Within ML-r²SCAN+rVV10, the Cu(100)/ML MoS2 junction is found to have an unrelaxed work of separation W_sep of 1.12 J/m2. Within ML-r²SCAN+rVV10, the Cu3Au(111)/ML WSSe (S side down) junction is found to have an unrelaxed work of separation W_sep of 0.72 J/m2. the Ru(11-20)/ML HfS2 junction was studied in ML-r²SCAN+rVV10, where its unrelaxed work of separation W_sep equals 2.78 J/m2. the Ta2Se/ML GeS junction was studied in ML-r²SCAN+rVV10, where its unrelaxed work of separation W_sep equals 0.33 J/m2. monolayer MoTe2 on TiS2 was studied in ML-r²SCAN+rVV10, where its unrelaxed work of separation W_sep equals 0.32 J/m2. monolayer HfS2 on Ru(0001) was studied in ML-r²SCAN+rVV10, where its unrelaxed work of separation W_sep equals 1.62 J/m2. the Td-MoTe2/ML SnO junction was studied in ML-r²SCAN+rVV10, where its unrelaxed work of separation W_sep equals 0.20 J/m2. Within ML-r²SCAN+rVV10, the ZrSiTe/ML WSSe (S side down) junction is found to have an unrelaxed work of separation W_sep of 0.28 J/m2. Within ML-r²SCAN+rVV10, the TaSe2/ML GaS junction is found to have an unrelaxed work of separation W_sep of 0.25 J/m2. Within ML-r²SCAN+rVV10, the Bi(0001)/ML Bi2Te3 junction is found to have an unrelaxed work of separation W_sep of 0.34 J/m2. the MoSi2(110)/ML InSe junction was studied in ML-r²SCAN+rVV10, where its unrelaxed work of separation W_sep equals 0.79 J/m2. Within ML-r²SCAN+rVV10, monolayer PtS2 on AuIn2(111) is found to have an unrelaxed work of separation W_sep of 0.61 J/m2.